La2SnPtO6 (P21/c), O vacancy / ML-HSE06 (remark: further charges may be stable) / (+1/0) donor level above the valence band 1.09 eV
Hf7ZrO16 (P1), Nb on Zr's site / ML-r2SCAN with HSE06 band edges (remark: further charges may be stable) / (+1/0) donor level above the valence band 3.67 eV
BiRhSe (P213), F on Se's site / ML-r2SCAN with HSE06 band edges (remark: further charges may be stable) / (+1/0) donor level above the valence band 0.69 eV
ordered Ba0.8Sr0.2O (I4/m, #87), yttrium-for-strontium substitution / ML-r2SCAN with HSE06 band edges (remark: further charges may be stable) / (+1/0) donor level above the valence band 3.48 eV
Sr2OSe (I-42d), La on Sr's site / ML-HSE06 (remark: further charges may be stable) / (+1/0) donor level above the valence band 3.26 eV
ordered Mg0.5Hg0.25Cd0.25Se (I-42m, #121), indium-for-cadmium substitution / ML-HSE06 (remark: further charges may be stable) / (+1/0) donor level above the valence band 2.00 eV
Ba2CaTe3 (P-3m1, #164), terbium-for-calcium substitution / ML-r2SCAN+rVV10 with HSE06 band edges (remark: further charges may be stable; 4f levels left out) / (+1/0) donor level above the valence band 2.15 eV
Mg4Nb2O9 (P-3c1), Pd on O's site / ML-r2SCAN with HSE06 band edges (remark: further charges may be stable) / (+1/0) donor level above the valence band 3.08 eV
InTeSe (P21/c, #14), interstitial hydrogen atom / ML-r2SCAN+rVV10 with HSE06 band edges (remark: further charges may be stable) / (+1/0) donor level above the valence band 0.71 eV
Mg2P2Se6 (R-3, #148), bromine-for-selenium substitution / ML-HSE06 (remark: further charges may be stable) / (+1/0) donor level above the valence band 1.37 eV
Mn3SiSe5 (P21, #4), selenium self-interstitial / ML-r2SCAN+rVV10 with HSE06 band edges (remark: further charges may be stable) / (+1/0) donor level above the valence band 0.44 eV
In7GaP8 (Cc), P vacancy / ML-DD-RSH-CAM (remark: further charges may be stable) / (+1/0) donor level above the valence band 1.10 eV
ordered Sn0.75Ge0.25Se (Pm, #6), fluorine-for-selenium substitution / ML-HSE06 (remark: further charges may be stable) / (+1/0) donor level above the valence band 0.98 eV
ordered Ga0.25Al0.75N (Pmn21, #31), carbon-for-nitrogen substitution / ML-r2SCAN with HSE06 band edges (remark: further charges may be stable) / (+1/0) donor level above the valence band 0.76 eV
Sn2(BO3)Br (P321, #150), tellurium-for-bromine substitution / ML-HSE06 (remark: further charges may be stable) / (+1/0) donor level above the valence band 0.74 eV
Li10ZnP4 (P-43m, #215), phosphorus self-interstitial / ML-HSE06 (remark: further charges may be stable) / (+1/0) donor level above the valence band 0.73 eV